## yttrium phosphate (YPO<sub>4</sub>) (I4<sub>1</sub>/amd), substitutional Zr on the Y site (Zr<sub>Y</sub>), at the allowed chemical potentials that minimize its formation energy
ML-r2SCAN with HSE06 band edges results
remark: further charges may be stable
defect formation energy with E<sub>F</sub> halfway between the VBM and CBM: 0.3 eV

## ordered In<sub>0.75</sub>Ga<sub>0.25</sub>P (P-43m), substitutional Cu on the Ga site (Cu<sub>Ga</sub>)
an ML model of the study of a defect (r2SCAN, against HSE06's band edges) results
remark: further charges may be stable
E<sub>form</sub> (mid-gap Fermi level, growth conditions favoring the defect): 1.2 eV

## CuZn2GaO4 (I-42m), Pd on Ga's site
an ML model of the study of a defect (r2SCAN, against HSE06's band edges) results
remark: further charges may be stable
E<sub>form</sub> (mid-gap Fermi level, growth conditions favoring the defect): 2.0 eV

## Si7ZrO16 (P-1), interstitial Si, in the growth that favours it most
ML-r2SCAN with HSE06 band edges results
remark: further charges may be stable
defect formation energy with E<sub>F</sub> halfway between the VBM and CBM: 4.0 eV

## Ta<sub>7</sub>BiO<sub>19</sub> (P-6c2), substitutional Sn on the Bi site (Sn<sub>Bi</sub>), at the allowed chemical potentials that minimize its formation energy
ML-r2SCAN with HSE06 band edges results
remark: further charges may be stable
defect formation energy with E<sub>F</sub> halfway between the VBM and CBM: 0.7 eV

## Y<sub>2</sub>Se<sub>2</sub>S (C2/m), Ni at an interstitial site (Ni<sub>i</sub>)
an ML model of the study of a defect (r2SCAN, against HSE06's band edges) results
remark: further charges may be stable
E<sub>form</sub> (mid-gap Fermi level, growth conditions favoring the defect): 0.6 eV

## In<sub>6</sub>Se<sub>7</sub> (P2<sub>1</sub>/m), In vacancy (V<sub>In</sub>), at the allowed chemical potentials that minimize its formation energy
ML-r2SCAN with HSE06 band edges results
remark: further charges may be stable
defect formation energy with E<sub>F</sub> halfway between the VBM and CBM: -0.1 eV

## silicon (Si) (Fd-3m), substitutional Se dopant (Se<sub>Si</sub>), at the allowed chemical potentials that minimize its formation energy
ML-r2SCAN with HSE06 band edges results
remark: further charges may be stable
defect formation energy with E<sub>F</sub> halfway between the VBM and CBM: 2.0 eV

## iron diphosphide (FeP<sub>2</sub>) (Pnnm), substitutional Ag on the P site (Ag<sub>P</sub>), at the allowed chemical potentials that minimize its formation energy
ML-r2SCAN with HSE06 band edges results
remark: further charges may be stable
defect formation energy with E<sub>F</sub> halfway between the VBM and CBM: 3.3 eV

## Sn<sub>3</sub>Sr<sub>14</sub>P<sub>12</sub> (R3), Sr vacancy (V<sub>Sr</sub>), at the allowed chemical potentials that minimize its formation energy
ML-r2SCAN+rVV10 with HSE06 band edges results
remark: further charges may be stable
defect formation energy with E<sub>F</sub> halfway between the VBM and CBM: 1.8 eV

## Sn<sub>2</sub>MgCa<sub>2</sub>Rb<sub>4</sub>N<sub>6</sub> (C2/m), Sn vacancy (V<sub>Sn</sub>), at the allowed chemical potentials that minimize its formation energy
ML-r2SCAN with HSE06 band edges results
remark: further charges may be stable
defect formation energy with E<sub>F</sub> halfway between the VBM and CBM: 2.7 eV

## KCuSe2 (P4/mbm), Cu vacancy, in the growth that favours it most
ML-r2SCAN with HSE06 band edges results
remark: further charges may be stable
defect formation energy with E<sub>F</sub> halfway between the VBM and CBM: 0.8 eV

## tetragonal erbium phosphate, substitutional N on the O site (N<sub>O</sub>), at the allowed chemical potentials that minimize its formation energy
ML-r2SCAN with HSE06 band edges results
remark: further charges may be stable
defect formation energy with E<sub>F</sub> halfway between the VBM and CBM: 1.1 eV

## MgK<sub>2</sub>S<sub>2</sub> (Ibam), S-on-Mg antisite (S<sub>Mg</sub>), at the allowed chemical potentials that minimize its formation energy
ML-r2SCAN+rVV10 with HSE06 band edges results
remark: further charges may be stable
defect formation energy with E<sub>F</sub> halfway between the VBM and CBM: 1.5 eV

## Sn<sub>3</sub>AuCs<sub>4</sub> (I-4), Au vacancy (V<sub>Au</sub>), at the allowed chemical potentials that minimize its formation energy
ML-r2SCAN with HSE06 band edges results
remark: further charges may be stable
defect formation energy with E<sub>F</sub> halfway between the VBM and CBM: 0.5 eV

## CaB<sub>2</sub>S<sub>4</sub> (Fddd), Ca-on-B antisite (Ca<sub>B</sub>), at the allowed chemical potentials that minimize its formation energy
ML-r2SCAN with HSE06 band edges results
remark: further charges may be stable
defect formation energy with E<sub>F</sub> halfway between the VBM and CBM: 2.4 eV

## CuRb<sub>3</sub>Ge<sub>9</sub>S<sub>10</sub>O<sub>7</sub> (P2<sub>1</sub>), Cu-on-Rb antisite (Cu<sub>Rb</sub>), at the allowed chemical potentials that minimize its formation energy
ML-r2SCAN with HSE06 band edges results
remark: further charges may be stable
defect formation energy with E<sub>F</sub> halfway between the VBM and CBM: 1.2 eV

## Sc2Si2O7 (Fd-3m), Zr on Sc's site, in the growth that favours it most
ML-r2SCAN with HSE06 band edges results
remark: further charges may be stable
defect formation energy with E<sub>F</sub> halfway between the VBM and CBM: -0.2 eV

## yttrium pyrogermanate (Y<sub>2</sub>Ge<sub>2</sub>O<sub>7</sub>) (Fd-3m), substitutional Tb on the Y site (Tb<sub>Y</sub>), at the allowed chemical potentials that minimize its formation energy
ML-r2SCAN with HSE06 band edges results
remark: further charges may be stable
defect formation energy with E<sub>F</sub> halfway between the VBM and CBM: 0.0 eV

## scandium(III) sulfide (Sc<sub>2</sub>S<sub>3</sub>) (C2/m), substitutional Zr on the Sc site (Zr<sub>Sc</sub>), at the allowed chemical potentials that minimize its formation energy
ML-r2SCAN with HSE06 band edges results
remark: further charges may be stable
defect formation energy with E<sub>F</sub> halfway between the VBM and CBM: -0.7 eV

## SnCaSr (Pnma), substitutional Li on the Sr site (Li<sub>Sr</sub>), at the allowed chemical potentials that minimize its formation energy
ML-r2SCAN with HSE06 band edges results
remark: further charges may be stable
defect formation energy with E<sub>F</sub> halfway between the VBM and CBM: 0.6 eV

## La2Se3 (P2221), Se vacancy, in the growth that favours it most
ML-r2SCAN with HSE06 band edges results
remark: further charges may be stable
defect formation energy with E<sub>F</sub> halfway between the VBM and CBM: -0.7 eV

## AgScTe2 (I-42d), Ag vacancy, in the growth that favours it most
ML-r2SCAN+rVV10 with HSE06 band edges results
remark: further charges may be stable
defect formation energy with E<sub>F</sub> halfway between the VBM and CBM: 0.0 eV

## AgCu<sub>12</sub>As<sub>3</sub>Se<sub>12</sub>O<sub>4</sub> (P-1), substitutional Ga on the Cu site (Ga<sub>Cu</sub>), at the allowed chemical potentials that minimize its formation energy
ML-r2SCAN with HSE06 band edges results
remark: further charges may be stable
defect formation energy with E<sub>F</sub> halfway between the VBM and CBM: 2.1 eV

## barium disilicide (BaSi<sub>2</sub>) (Pnma), substitutional Cu on the Si site (Cu<sub>Si</sub>), at the allowed chemical potentials that minimize its formation energy
ML-r2SCAN with HSE06 band edges results
remark: further charges may be stable
defect formation energy with E<sub>F</sub> halfway between the VBM and CBM: 1.3 eV

## AlGaP2 (R3m), P vacancy, in the growth that favours it most
ML-r2SCAN with HSE06 band edges results
remark: further charges may be stable
defect formation energy with E<sub>F</sub> halfway between the VBM and CBM: 2.8 eV

## B<sub>4</sub>O<sub>3</sub>N<sub>2</sub> (I-4), Ag at an interstitial site (Ag<sub>i</sub>)
an ML model of the study of a defect (r2SCAN, against HSE06's band edges) results
remark: further charges may be stable
E<sub>form</sub> (mid-gap Fermi level, growth conditions favoring the defect): 7.1 eV

## C3H9AsN6O4 (P-1), N on H's site, in the growth that favours it most
ML-r2SCAN with HSE06 band edges results
remark: further charges may be stable
defect formation energy with E<sub>F</sub> halfway between the VBM and CBM: 1.1 eV

## AlYBaS<sub>4</sub> (P2<sub>1</sub>/m), native Al interstitial (Al<sub>i</sub>), at the allowed chemical potentials that minimize its formation energy
ML-r2SCAN+rVV10 with HSE06 band edges results
remark: further charges may be stable
defect formation energy with E<sub>F</sub> halfway between the VBM and CBM: 1.3 eV

## alumotantite (aluminum tantalate), Ag at an interstitial site (Ag<sub>i</sub>)
an ML model of the study of a defect (r2SCAN, against HSE06's band edges) results
remark: further charges may be stable
E<sub>form</sub> (mid-gap Fermi level, growth conditions favoring the defect): 5.5 eV

## Ni<sub>2</sub>Ga<sub>6</sub>CdGeTe<sub>3</sub>S<sub>10</sub> (P-1), Te vacancy (V<sub>Te</sub>), at the allowed chemical potentials that minimize its formation energy
ML-r2SCAN+rVV10 with HSE06 band edges results
remark: further charges may be stable
defect formation energy with E<sub>F</sub> halfway between the VBM and CBM: 1.6 eV

## MgMn5Se6 (C2/m), Sb on Mg's site, in the growth that favours it most
ML-r2SCAN+rVV10 with HSE06 band edges results
remark: further charges may be stable
defect formation energy with E<sub>F</sub> halfway between the VBM and CBM: 1.0 eV